Output of a DFT surrogate for materials that may not exist.

## CdAg₂SiSeS₃ (Pc)
ML-r2SCAN+rVV10 results
modulus of rigidity (G): 14.6 GPa

## In₀.₀₆₂₅Al₀.₀₆₂₅Ga₀.₈₇₅As₀.₆₂₅P₀.₃₁₂₅Sb₀.₀₆₂₅/Si₁₋ₓGeₓ (x = 0.125) heterostructure, (110) orientation, at the in-plane lattice constant of InP
ML-HSE06 + spin-orbit coupling results
remark: this method failed a lab check
VBO (In₀.₀₆₂₅Al₀.₀₆₂₅Ga₀.₈₇₅As₀.₆₂₅P₀.₃₁₂₅Sb₀.₀₆₂₅ − Si₀.₈₇₅Ge₀.₁₂₅): -0.03 eV

## SnGaKS₄ (C222₁)
ML-r2SCAN+rVV10 results
remark: without LO-TO splitting
top zone-centre optical mode: 406 cm^-1

## ScAgCsCl₅ (C2/c)
ML-r2SCAN+rVV10 results
heat of formation: -2.02 eV per atom